Neural-network predictions:

Crystal	Space group	Case	Functional	Remark	Ionisation energy of the defect's deepest level with respect to the closer band edge [eV]
IrNd3O6	R-3, rhombohedral	Mg_Ir	ML-r2SCAN, against HSE06's band edges	4f levels left out	0.73
barium aluminum niobate (Ba2AlNbO6)	Fm-3m, cubic	F_i	ML-r2SCAN, against HSE06's band edges	-	2.03
tantalum pentoxide (Ta2O5)	I-4, tetragonal	W_Ta	ML-r2SCAN, against HSE06's band edges	-	1.19
Zn9GeSO10	Imma	interstitial H	ML-r2SCAN, against HSE06's band edges	-	0.134
ZnK6S4	P63mc, hexagonal	Ge_S	ML-r2SCAN+rVV10, against HSE06's band edges	-	1.25
Ag3K3Sb2	R-3m, rhombohedral	Rh_Sb	ML-r2SCAN+rVV10, against HSE06's band edges	-	0.58
BaS2	C2/m	P on S's site	ML-r2SCAN+rVV10, against HSE06's band edges	-	1.12
Mg3CdTe4	P-43m	interstitial H	ML-r2SCAN+rVV10, against HSE06's band edges	-	1.32
InZnAsSe	R3m, rhombohedral	Cu_Zn	ML-r2SCAN+rVV10, against HSE06's band edges	-	0.326
ordered W0.5Mo0.5O3	Amm2, orthorhombic	Ta_W	ML-r2SCAN, against HSE06's band edges	-	1.10
ordered Sn0.5Si0.5S2	I-4, tetragonal	Co_Sn	ML-r2SCAN, against HSE06's band edges	-	1.35
yttrium tantalate (YTaO4)	P2/c, monoclinic	Na_Y	ML-r2SCAN, against HSE06's band edges	-	1.27
tetraarsenic tetrasulfide (As4S4)	P21/c, monoclinic	Mn_As	ML-r2SCAN+rVV10, against HSE06's band edges	-	0.94
CdSiN2	Pna21, orthorhombic	Ta_Si	ML-r2SCAN, against HSE06's band edges	-	0.346
Zn2GaTaN4	Pbca	Ge on N's site	ML-r2SCAN, against HSE06's band edges	-	1.66
ZnErRbSe3	Cmcm, orthorhombic	Te_Se	ML-r2SCAN+rVV10, against HSE06's band edges	4f levels left out	0.56
lead sulfide (PbS)	Cmcm, orthorhombic	H_i	ML-r2SCAN+rVV10, against HSE06's band edges	-	0.238
Ga3AuO6	P-1, triclinic	Sc_Ga	ML-r2SCAN, against HSE06's band edges	-	0.59
ordered ZnTe0.75S0.25	R3m, rhombohedral	Al_i	ML-r2SCAN, against HSE06's band edges	-	0.419
AlSeBr	Pnma, orthorhombic	Ni_Al	ML-r2SCAN+rVV10, against HSE06's band edges	-	1.38
As2S3	Fddd	Zn on As's site	ML-r2SCAN, against HSE06's band edges	-	0.78
Ti3RhLaSr3O12	R3, rhombohedral	Ni_Ti	ML-r2SCAN, against HSE06's band edges	-	0.83
NaLi7Zn4Se4S4	P3m1	interstitial H	ML-r2SCAN, against HSE06's band edges	-	1.10
PtZr3O8	I-42m, tetragonal	V_O	ML-r2SCAN, against HSE06's band edges	-	1.65
CuLi2I3	Cmc21, orthorhombic	Te_I	ML-r2SCAN+rVV10, against HSE06's band edges	-	1.51
Ag2CdGeTeS3	Cm	V on Ag's site	ML-r2SCAN, against HSE06's band edges	-	0.333
Cs3Ca3AlP4	P63mc	Nb on Al's site	ML-r2SCAN, against HSE06's band edges	-	0.74
Ga7BN8	Cm, monoclinic	Si_N	ML-r2SCAN, against HSE06's band edges	-	1.53
BiLaO3	R3c, rhombohedral	H_i	ML-r2SCAN, against HSE06's band edges	-	1.42
zinc sulfide (ZnS)	F-43m, cubic	P_S	ML-r2SCAN+rVV10, against HSE06's band edges	-	0.97
HgCd2Te3	Cc, monoclinic	Zn_Cd	ML-r2SCAN+rVV10, against HSE06's band edges	-	0.151
BiSb7Te12	C2/m	Sn on Sb's site	ML-r2SCAN+rVV10, against HSE06's band edges	-	0.099